ML-r2SCAN predicts that Cu2IrAu [No. 164] has an unscreened plasma frequency of 6.18 eV.